Estimates, from a fitted model

For each compound: ML-estimated bulk modulus [GPa]; ML-estimated Debye temperature [K]; ML-estimated melting point [K]
Al0.3In0.7N: 153 478 1900
cubic Ni0.9Fe0.1O (Fm-3m): 195 585 2000
CaVO2(AsO4): 107 504 1300
LaFeAs2: 80 287 1700
Na2Zn0.01Cu0.99F4: 46.1 393 980
Sc3Ge2H17: 40.0 495 680
ZrSnO4: 199 551 2300
Pt0.04Co0.96: 193 434 1700
TaB4: 281 697 2700
Ho4Ti(SO)4: 102 328 1900
orthorhombic WI3 (Pmmn): 15.5 110 830
TiInCo2: 161 391 1600
OsGeO4: 247 520 1500
K2MgSnF6: 46.2 323 1000
AlS2: 45.5 391 1200
Rb3Lu0.99Sm0.01P2O8: 53 335 1600
InCl3 (R-3c): 13.3 175 720
InOCl: 37.2 242 1400
Li(FeBi3)4: 58 154 740
Cu2GeS4: 65 289 960
Y2Sr3Cl3F9: 67 342 1300
Sm2SiBi2O8: 105 339 1600
AsBr10Ta: 9.0 112 400
CsEuFe4P4: 58 334 1500
CaSi4Ru4: 180 437 1900
YInGa4O9: 166 487 1900
Pb3CuSb2O9: 90 297 1400
SrLiAsO4: 70 419 1600
LaTa6FeO18: 194 386 1800
hexagonal Ti2GeO (P6_3/mmc): 157 450 1800
Zr2MgC: 100 411 1900
Ca2FeNbO6: 166 556 2100